These calculated values have been blurred a little, so none is exact

Compound & Symmetry & System & Functional & Remark & Result \\
\hline
4H-SiC & P6₃mc & C-Ga pair (C_{Si}–Ga_{Si}) & approximate hybrid DFT (HSE06) & - & (0/−) level relative to the valence band maximum 0.63 eV \\
zinc-blende GaAs & F-43m & C on As's site next to S on As's site & approximate hybrid DFT (HSE06) & - & E_bind ((C_{As}–S_{As})⁰ formed from C_{As}⁻ + S_{As}⁺, energy cost of separating the pair) 0.17 eV \\
baddeleyite-type HfO₂ & - & Ca-Ca pair (Ca_{Hf}–Ca_{Hf}) & approximate hybrid DFT (HSE06) & the host may rearrange around Ca_Hf–Ca_Hf(0); the host may rearrange around Ca_Hf–Ca_Hf(-1) & (0/−) level relative to the valence band maximum 0.96 eV \\
rutile SnO₂ & - & F-N pair (F_{O}–N_{O}) & approximate hybrid DFT (HSE06) & F_O–N_O(+6) can rearrange into a lower defect; F_O–N_O(+6) may not be converged; the host may rearrange around F_O–N_O(+6); N_O(+5) can rearrange into a lower defect; N_O(+5) may not be converged; the host may rearrange around N_O(+5) & E_bind ((F_{O}–N_{O})⁶⁺ formed from F_{O}⁺ + N_{O}⁵⁺, energy cost of separating the pair) -0.98 eV \\
h-BN & - & C-vacancy pair (C_{B}–V_{B}) & approximate hybrid DFT (HSE06) & - & (−/2−) level's depth below the conduction band minimum 1.4 eV \\
sapphire (Al₂O₃) & - & C-Ga pair (C_{O}–Ga_{Al}) & approximate hybrid DFT (HSE06) & - & E_bind ((C_{O}–Ga_{Al})⁻ formed from C_{O}⁻ + Ga_{Al}⁰, energy cost of separating the pair) 0.47 eV \\
GaN & - & Ca-H pair (Ca_{Ga}–Hᵢ) & approximate hybrid DFT (HSE06) & - & E_bind (neutral defects, energy cost of separating the pair) 3.91 eV \\
cuprite Cu₂O & Pn-3m & migration of the Sn interstitial, +2 charge state & approximate DFT (r2SCAN) & - & Em (3D) 0.53 eV \\
Ru & - & diffusion of the Co_{Ru}-V_{Ru} complex & approximate DFT (r2SCAN) & - & Em (3D) 1.69 eV \\
zinc-blende GaSb & F-43m & Ga on Sb's site next to Si on Sb's site & approximate hybrid DFT (HSE06) & - & (−/2−) level's depth below the conduction band minimum 0.15 eV \\
orthorhombic Si₂N₂O & Cmc2₁ & migration of the Be interstitial, +2 charge state & approximate DFT (r2SCAN) & - & barrier to migration in the [0 0 1] direction 1.5 eV \\
InGaZnO4 & P2/m & Hf on In's site next to a vacancy of In, an ordered alloy & approximate hybrid DFT (HSE06) & the host may rearrange around Hf_In–v_In(+1); Hf_In–v_In can rearrange into a lower defect; the host may rearrange around v_In(0) & E_bind ((Hf_{In}–V_{In})⁺ formed from Hf_{In}⁺ + V_{In}⁰, energy cost of separating the pair) 0.8 eV \\
α-quartz GeO₂ & P3₁21 & migration of the He interstitial, neutral & approximate DFT (r2SCAN) & - & barrier to migration in the [0 0 1] direction 0.15 eV \\
β-Si₃N₄ & - & O-vacancy pair (O_{N}–V_{Si}) & approximate hybrid DFT (HSE06) & the host may rearrange around O_N–v_Si(0); O_N–v_Si can rearrange into a lower defect; v_Si can rearrange into a lower defect & E_bind ((O_{N}–V_{Si})⁰ formed from O_{N}⁺ + V_{Si}⁻, energy cost of separating the pair) 2.56 eV \\
MgO & Fm-3m & Sc on Mg's site next to a vacancy of Mg & approximate hybrid DFT (HSE06) & - & E_bind ((Sc_{Mg}–V_{Mg})⁺ formed from Sc_{Mg}⁺ + V_{Mg}⁰, energy cost of separating the pair) 0.62 eV \\
wurtzite BeO & P6₃mc & migration of the C interstitial, -2 charge state & approximate DFT (r2SCAN) & - & Em (3D) 1.34 eV \\
HfZrO₄ & Pc & Al-F pair (Al_{Zr}–F_{O}), ordered alloy phase & approximate hybrid DFT (HSE06) & - & E_bind (neutral defects, energy cost of separating the pair) 5.07 eV \\
hexagonal La₂O₃ & - & N-Si pair (N_{O}–Si_{La}) & approximate hybrid DFT (HSE06) & N_O–Si_La(+6) may not be converged; the host may rearrange around N_O(+7); N_O(+7) may not be converged & E_bind (Fermi level at the host's own trapped hole's level, energy cost of separating the pair) 0.08 eV \\
cubic BAs & - & C-vacancy pair (C_{As}–V_{B}) & approximate hybrid DFT (HSE06) & - & (2−/3−) level relative to the valence band maximum 1.38 eV \\
Au & - & diffusion of the Ni_{Au}-V_{Au} complex & approximate DFT (r2SCAN) & 2 of the search's elastic bands or relaxations gave no result, which could hide a lower path & Em (3D) 0.88 eV \\
α-quartz SiO2 & P3221 & Ga on Si's site next to Ga on Si's site & approximate hybrid DFT (HSE06) & the host may rearrange around Ga_Si–Ga_Si(+1) & E_bind ((Ga_{Si}–Ga_{Si})⁺ formed from Ga_{Si}⁰ + Ga_{Si}⁺, energy cost of separating the pair) 0.83 eV \\
Ge & - & vacancy-H pair (V_{Ge}–Hᵢ) & approximate hybrid DFT (HSE06) & - & E_bind ((V_{Ge}–Hᵢ)⁰ formed from V_{Ge}⁻ + Hᵢ⁺, energy cost of separating the pair) 1.88 eV \\
cubic diamond (C) & - & B-S pair (B_{C}–S_{C}) & approximate hybrid DFT (HSE06) & - & E_bind ((B_{C}–S_{C})⁻ formed from B_{C}⁻ + S_{C}⁰, energy cost of separating the pair) 0.51 eV \\
monoclinic ZrO₂ & P2₁/c & diffusion of the Al_{Zr}-V_{Zr} complex, -5 charge state & approximate DFT (r2SCAN) & The guest and the vacancy have formal charges of one sign, so they may repel, and be kept together only by the definition & barrier to migration in the [0 0 1] direction 1.8 eV \\